Estimates, from a fitted model

# ML-estimated band gap [eV]; ML-estimated thermal conductivity [W/(m K)]; ML-estimated polycrystalline shear modulus [GPa]; ML-estimated volume per atom [Å³]
S0.85O0.15F6 is 7.1 1.27 3.41 13.59
Al0.12Ga0.38In0.5P0.8As0.2 is 1.9 5.7 39.4 23.2
LaTe66 is 0.40 1.50 15.9 34.1
K6Sr2Cd3I4Br12 is 3.9 0.405 8.4 34.8
Ba3Sn1.44Bi1.56Se8 is 1.3 0.468 19.9 30.3
SrCd2As2S3O15 is 5.0 1.53 25.1 13.60
Ta4Re2Ag2W4O23 is 1.4 2.43 77 12.04
Al2Ag2Sb2S3Cl8 is 2.7 0.441 6.8 26.6
Ba3Ag7Ge3BiS14 is 1.9 0.396 17.4 23.7
K2Hg3Te4 is 1.5 0.384 9.4 34.1
Zn0.88S0.95In0.12P0.05 is 2.9 3.89 30.5 20.5
In1.85Cu0.33Se2.67 is 1.1 2.13 17.0 27.4
Gd1.4Sm0.6SeO2 is 3.4 4.32 57 18.10
TlAg0.8Rb0.2S2 is 1.5 0.438 13.5 24.7
Cd(Ga15Te23)2 is 1.2 1.72 16.6 31.1
Mo0.6W0.4Se2 is 1.6 24.7 35.1 20.2
Hg3Bi2(SeBr4)2 is 2.6 0.342 8.5 31.1
In2Ag2Au2S3Cl8 is 2.5 0.466 7.2 25.6
HfGeS4 is 2.3 2.11 24.5 21.8
Rb1.4K0.6Gd2Sb2Se9 is 1.4 0.68 13.7 29.5
Na2BaCr2O8 is 2.5 2.06 22.1 14.43
C2/m As2Se0.7Te2.3 is 0.78 1.02 19.1 27.2
Al0.3NaS2In0.7 is 3.2 1.44 14.5 23.8
Cs2LiScI6 is 3.2 0.488 7.4 40.7